Crystal & Symmetry & Method & Remark & Predicted band gap [eV] \\
\hline
Dy2O2Se & P-3m1 & ML-DD-r²SCANH & 4f levels left out & 3.71 \\
triclinic Tl$_8$Ti$_8$Sr$_3$BaO$_{24}$ & P$\bar{1}$ & ML-HSE & - & 3.34 \\
monoclinic Cu$_2$P$_2$O$_7$ & C2/m & ML-HSE & - & 4.11 \\
MoSnAl & Fdd2 & ML-HSE & - & 0.00 \\